Approximate values from a learned model for known or invented materials:

formula  method  remark  work of separation [J/m²]
NiAl (110) on top of TiO2 (001) (brookite type)  ML-r2SCAN+rVV10  this method failed a lab check  1.12
Mg (0001) on top of orthorhombic perovskite-structured NaTaO3 (001)  ML-r2SCAN+rVV10  this method failed a lab check  0.96
La (001) on top of Zr-terminated orthorhombic perovskite-structured SrZrO3 (101)  ML-r2SCAN+rVV10  this method failed a lab check  1.68
Sr (111) on top of zircon-structured HfSiO4 (100)  ML-r2SCAN+rVV10  this method failed a lab check  0.98
Nb (110) on top of ilmenite-structured ZnTiO3 (10−14)  ML-r2SCAN+rVV10  this method failed a lab check  2.41
Rh (001) on top of rock salt-structured HfC (110)  ML-r2SCAN+rVV10  this method failed a lab check  5.24
Ce (111) on top of tungsten carbide-structured MoC (10−11)  ML-r2SCAN+rVV10  this method failed a lab check  3.43
Ti (0001) on top of Pb-terminated tetragonal perovskite-structured PbTiO3 (100)  ML-r2SCAN+rVV10  this method failed a lab check  1.98
V (110) on top of ilmenite-structured MgTiO3 (10−14)  ML-r2SCAN+rVV10  this method failed a lab check  2.42
Ru (0001) on top of B-terminated aluminium diboride-structured AlB2 (10−14)  ML-r2SCAN+rVV10  this method failed a lab check  4.11
CoAl (110) on top of berlinite-structured AlPO4 (10−12)  ML-r2SCAN+rVV10  this method failed a lab check  0.66
Pt (111) on top of ruthenium diboride-structured RuB2 (110)  ML-r2SCAN+rVV10  this method failed a lab check  4.22
V (110) on top of C40-structured TaSi2 (0001)  ML-r2SCAN+rVV10  this method failed a lab check  5.22
Mg (0001) on top of fluorite-structured BaF2 (110)  ML-r2SCAN+rVV10  this method failed a lab check  0.40
Rh (001) on top of scheelite-structured CaMoO4 (112)  ML-r2SCAN+rVV10  this method failed a lab check  1.05
Tl(0001) on HfO2(001) (tetragonal zirconia structure)  ML-r2SCAN+rVV10  this method failed a lab check  0.43
Sb (0001) on top of MnP-structured PtSi (111)  ML-r2SCAN+rVV10  this method failed a lab check  1.01
Cu (111) on top of Mo-terminated A15-structured Mo3Si (001)  ML-r2SCAN+rVV10  this method failed a lab check  3.40
Mg(0001) on TiSi(001) (FeB structure)  ML-r2SCAN+rVV10  this method failed a lab check  1.70
Ir (111) on top of C40-structured TaSi2 (11−21)  ML-r2SCAN+rVV10  this method failed a lab check  4.99
Re (0001) on top of Sc-terminated aluminium diboride-structured ScB2 (11−21)  ML-r2SCAN+rVV10  this method failed a lab check  2.99
Ca (111) on top of B-terminated aluminium diboride-structured NbB2 (0001)  ML-r2SCAN+rVV10  this method failed a lab check  3.34
Au(001) on NiSi(111) (MnP structure)  ML-r2SCAN+rVV10  this method failed a lab check  2.62
Y (0001) on top of rock salt-structured NaF (110)  ML-r2SCAN+rVV10  this method failed a lab check  0.96